Estimated by a model fitted to DFT

Fd-3m Lu2Ti2O7(100) on I-42d CdSnP2(110) / ML-predicted r2SCAN+rVV10 / interfacial work of separation 0.8 J/m2
P4/mmm NbIr(100) on C2/m HgCdO2(11-1) / ML-predicted r2SCAN+rVV10 (remark: this method failed a lab check: work of separation) / interfacial work of separation 4.1 J/m2
hexagonal Ta2GaC(0001)/orthorhombic Sr2Si(100) stack / ML-predicted r2SCAN+rVV10 (remark: this method failed a lab check: work of separation) / interfacial work of separation 1.43 J/m2
orthorhombic Y3Ge4(001)/rhombohedral InSe(0001) stack / ML-predicted r2SCAN+rVV10 (remark: this method failed a lab check: work of separation) / interfacial work of separation 0.69 J/m2
antiperovskite Ti3AlC(100)/cubic Ir3Ge7(110) stack / ML-predicted r2SCAN+rVV10 / interfacial work of separation 2.91 J/m2
K(110)/NbC(110) stack / ML-predicted r2SCAN+rVV10 (remark: this method has passed no lab check, and failed one on pairs that react) / interfacial work of separation 1.15 J/m2
cubic Rb2S(110)/pyrochlore Ca2Nb2O7(110) stack / ML-predicted r2SCAN+rVV10 / interfacial work of separation 0.69 J/m2
Pnma Ni2Si(001) on Fmmm Cs2P3(100) / ML-predicted r2SCAN+rVV10 (remark: this method failed a lab check: work of separation) / interfacial work of separation 1.18 J/m2